Calculated results with some random noise added

With approximate HSE06, we obtain for a C_O substitution paired with tantalum replacing a zirconium atom in monoclinic ZrO2 [P21/c] (remark: at or just beyond a band edge in HSE06) a charge transition level (-1/-2) below the conduction band minimum of -0.01 eV. Calculations on S substituting for O with a single O vacancy as its nearest neighbour in monoclinic HfO2 with approximate HSE06 (remark: a level of S_O–v_O may be missing) yield an energy of the +1/0 transition below the conduction band bottom of 1.68 eV.